Crystal	Symmetry	Method	Remark	Result
La3Ti2N6	I4/mmm, #139	ML-DFT (r2SCAN)	-	plasma frequency 2.4 eV
a-ZrO2 covered by crystalline HfZrN2, with 4.5 interfacial O atoms per nm²	-	ML-DFT (r2SCAN)	a learned potential made the glass	unrelaxed Wad 5.3 J/m2